According to ML-r²SCAN, TaAl5 (space group No. 216) has a ν of 0.257.